| crystal | space group | system | theory | ionisation energy [eV] |
|---|---|---|---|---|
| Ga1 Ge1 N5 Sc2 Zn1 | P21 | (100) face | ML-r²SCAN | 4.74 |
| Cd3 Mg1 S4 | R3 | (01-12) face | ML-r2SCAN+rVV10 | 6.43 |
| Ga1 Ge1 O3 | C2/m | (100) face | ML-r²SCAN | 6.80 |
| Be6Sn3Ge3Sb8As4 | I-4 | (100) surface | ML-r²SCAN | 4.81 |
| Fe2 Ni13 O16 | C2/m | (241) face | ML-r²SCAN | 4.65 |
| CdGaSbS | R3m | (10-11) surface | ML-r2SCAN+rVV10 | 5.13 |
| Ca2Mg2As2O | I4/mmm | (001) surface | ML-r2SCAN+rVV10 | 3.30 |
| S2 Se12 Si7 | I-4 | (211) face | ML-r²SCAN | 5.91 |